Machine-learning estimates, not calculations

| Crystal | Symmetry | Case | Theory | Remark | Result |
|---|---|---|---|---|---|
| HfO₂ (hafnium dioxide) | Pca2₁ | Ba–vacancy complex (Ba_Hf–V_O) | estimated HSE | shallow levels aren't counted | E_c − ε(2-/4-) 0.47 eV |
| h-boron nitride | - | As–O complex (As_B–O_N) | ML-HSE | shallow levels aren't counted | E_c − ε(+/-) 2 eV |
| alpha-beryllia | - | P–Zr complex (P_O–Zr_Be) | estimated HSE | shallow levels aren't counted | E_c − ε(3+/2+) 8.13 eV |
| cubic indium sesquioxide | - | C–Co complex (C_In–Coᵢ) | surrogate HSE | shallow levels aren't counted | E_c − ε(3+/2+) 0.91 eV |
| corundum (aluminium oxide) | - | Mg–P complex (Mg_Al–P_Al) | ML-estimated HSE | shallow levels aren't counted | E_c − ε(3-/5-) 0.35 eV |
| Si (elemental silicon) | - | interstitial Mn atom complexed with an interstitial vanadium atom | surrogate HSE | shallow levels aren't counted | E_c − ε(2+/+) 0.65 eV |